Estimates for ideal, clean interfaces

α-Al(100) with a NaCl-type NdTe(100) overlayer
functional: ML-r2SCAN+rVV10
separation work: 1.23 J/m2

I4/mmm In(110) on Pbcn Rh2O3(100)
functional: ML-r2SCAN+rVV10
remark: this method failed a lab check: work of separation
separation work: 2.07 J/m2

rhombohedral RbHoSe2(11-20) with a tetragonal YSi2(001) overlayer
functional: ML-r2SCAN+rVV10
remark: this method failed a lab check: work of separation
separation work: 0.73 J/m2

tetragonal PtS(101) with a cubic AuZn(110) overlayer
functional: ML-r2SCAN+rVV10
remark: this method failed a lab check: work of separation
separation work: 1.67 J/m2

Cmcm YGe(111) on Pnma Cr3C2(100)
functional: ML-r2SCAN+rVV10
separation work: 3.17 J/m2

trigonal BaMg2P2(10-11) with an orthorhombic V3B4(001) overlayer
functional: ML-r2SCAN+rVV10
remark: this method failed a lab check: work of separation
separation work: 1.55 J/m2

perovskite LaLuO3(001) with a pyrite-type CuS2(110) overlayer
functional: ML-r2SCAN+rVV10
remark: this method failed a lab check: work of separation
separation work: 1.47 J/m2

Fm-3m Co2MnGe(100) on Cmcm VB(001)
functional: ML-r2SCAN+rVV10
separation work: 5.53 J/m2

tetragonal Si3Ge(112) [diamond structure (110)] with a fluorite-type PrH2(110) overlayer
functional: ML-r2SCAN+rVV10
remark: this method failed a lab check: work of separation
separation work: 2.28 J/m2

cubic PbTe(100) with a hexagonal WC(10-10) overlayer
functional: ML-r2SCAN+rVV10
remark: this method failed a lab check: work of separation
separation work: 0.9 J/m2

La(001)/Nb-terminated NbB2(0001)
functional: ML-r2SCAN+rVV10
remark: this method has passed no lab check, and failed one on pairs that react
ideal work of separation (W_sep): 2.93 J/m2

hexagonal TiB2(0001) with an α-Al(100) overlayer
functional: ML-r2SCAN+rVV10
separation work: 4.4 J/m2

cubic ScAl3(100) with a D03 Fe3Si(110) overlayer
functional: ML-r2SCAN+rVV10
separation work: 3.35 J/m2

monoclinic As2S3(010) with a rhombohedral SrSn2As2(0001) overlayer
functional: ML-r2SCAN+rVV10
remark: this method failed a lab check: work of separation
separation work: 0.32 J/m2

Ni(111)/Sb2O3(100)
functional: ML-r2SCAN+rVV10
remark: this method failed a lab check: a work of adhesion's change between two substrates
ideal work of separation (W_sep): 0.76 J/m2

α-MoB(001) with a hexagonal LaGa2(10-12) overlayer
functional: ML-r2SCAN+rVV10
separation work: 2.56 J/m2

δ-Ni2Si(001) with a CsCl-type ThTe(111) overlayer
functional: ML-r2SCAN+rVV10
separation work: 3.27 J/m2

Pm-3m TmIn3(110) on Cmcm FeAl6(100)
functional: ML-r2SCAN+rVV10
separation work: 1.96 J/m2

hexagonal Ta2AlC(0001) with an anti-ThCr2Si2-type Gd2BiO2(001) overlayer
functional: ML-r2SCAN+rVV10
separation work: 3.35 J/m2

cubic LaRh2(100) with a cubic LaZn(110) overlayer
functional: ML-r2SCAN+rVV10
separation work: 2.77 J/m2

orthorhombic SrZrO3(101) with an orthorhombic CsPbBr3(010) overlayer
functional: ML-r2SCAN+rVV10
separation work: 0.99 J/m2

cubic ZrRu(100) with a fcc Au(111) overlayer
functional: ML-r2SCAN+rVV10
separation work: 3.72 J/m2

trigonal Pr2O3(0001) with a cubic Laves phase HfMo2(111) overlayer
functional: ML-r2SCAN+rVV10
remark: this method failed a lab check: work of separation
separation work: 2.09 J/m2

hexagonal ZrB2(10-11) with a hexagonal Ru(0001) overlayer
functional: ML-r2SCAN+rVV10
separation work: 4.59 J/m2

hexagonal Cd(0001) with a fcc Pt(111) overlayer
functional: ML-r2SCAN+rVV10
separation work: 2.93 J/m2

trigonal SrMg2As2(0001) with a hexagonal Co(0001) overlayer
functional: ML-r2SCAN+rVV10
remark: this method failed a lab check: work of separation
separation work: 1.39 J/m2

Fd-3m ZnCr2O4(100) on Cmcm Sr3Sn2O7(100)
functional: ML-r2SCAN+rVV10
separation work: 1.61 J/m2

post-perovskite CaPtO3(110) with a rhombohedral LaAlO3(10-14) overlayer
functional: ML-r2SCAN+rVV10
separation work: 3.77 J/m2

CsCl-type YbPd(110) with a cubic CoSi2(111) overlayer
functional: ML-r2SCAN+rVV10
separation work: 2.8 J/m2

cubic Ag3PO4(100) with a tetragonal AcOBr(001) overlayer
functional: ML-r2SCAN+rVV10
separation work: 0.8 J/m2

rhombohedral RbLuS2(0001) with a tetragonal Sn(110) overlayer
functional: ML-r2SCAN+rVV10
remark: this method failed a lab check: work of separation
separation work: 0.28 J/m2

bcc Cs(100) with a hexagonal Ta5N6(0001) overlayer
functional: ML-r2SCAN+rVV10
separation work: 0.81 J/m2